Properties predicted by machine learning.

ML-r²SCAN shifted to the HSE06 gap predicts that Sr2CuO2F2 (space group I4/mmm, tetragonal) has a long-wavelength refractive index of 1.92. ML-r²SCAN shifted to the HSE06 gap predicts that Ca3TiGe2O9 (space group P-3m1) has a long-wavelength refractive index of 2.02. ML-r²SCAN shifted to the HSE06 gap gives KYCuO3 (space group C2/m, monoclinic) a long-wavelength refractive index of 2.01. ML-r²SCAN shifted to the HSE06 gap gives SrSbO2F (space group P21/m, monoclinic) a long-wavelength refractive index of 1.87. ML-r²SCAN shifted to the HSE06 gap predicts that Na5Yb4Si4O16F (space group I-4, tetragonal) has a long-wavelength refractive index of 1.61. ML-r²SCAN+rVV10 shifted to the HSE06 gap gives C22H28Br2N4Ni (space group P-1, triclinic) a long-wavelength refractive index of 1.72. ML-r²SCAN+rVV10 shifted to the HSE06 gap gives RbHgI2 (space group R-3m) a long-wavelength refractive index of 2.02. ML-r²SCAN shifted to the HSE06 gap gives Tm2GeO5 (space group Pnma, orthorhombic) a long-wavelength refractive index of 1.89.